Estimates, from a fitted model

# ML-estimated bandgap [electron volts]; ML-estimated thermal conductivity [W/mK]
MnNd2S4 1.92, 1.6
CaSnTe6Ti2 0.19, 0.63
Sn2SbS1.91Se0.09Br3 1.91, 0.62
RbTm0.3In0.7ZnSe3 2.30, 0.79
Cs0.95Rb0.05YZnSe3 [Cmcm] 2.53, 1.0
Cu1.94Au0.06SO5 2.50, 2.5
InGaAgS3.4Se0.1 2.37, 0.9
Zn2CdGeTeSe3 1.67, 1.1